Estimates, from a fitted model

Columns: ML-estimated room-temperature thermal conductivity [W/(m K)]; ML-estimated rigidity [GPa]; ML-estimated formation enthalpy [eV/atom]; ML-estimated volume per atom V₀ [Å³]; ML-estimated maximum zone-centre phonon frequency [cm-1]
CuGaRh2: 63, 72, -0.42, 13.23, 245
YbFe2P2: 5.8, 67, -0.93, 14.21, 411
GdCuSb (Pnma): 2.4, 45, -0.77, 22.2, 191
Ge0.7Mo0.3Se2: 2.2, 15, -0.41, 25.1, 350
CdAg2SnSe4: 0.8, 13, -0.38, 27.4, 233
LiI0.15Cl0.85: 1.5, 18, -1.99, 19.16, 235
Ca3Ga2O6: 4.4, 52, -2.84, 12.82, 727
AgAlTi2O6: 2.1, 65, -2.83, 11.33, 835
BeAl1.98Cr0.02O4: 29, 160, -3.42, 8.17, 898
CuPNO5: 2.7, 20, -1.35, 12.34, 1688
LiY0.2Lu0.8F4 (I41/a): 4.0, 35, -4.03, 11.70, 497
AuBr4: 0.76, 5.8, -0.14, 30.9, 268
Cd13AgAs9: 1.2, 21, -0.13, 24.6, 223
YMnMo2N5: 9, 90, -0.81, 11.87, 849
SbN: 12, 43, 0.20, 16.86, 590
BaSrGe: 0.79, 15, -0.59, 36.1, 152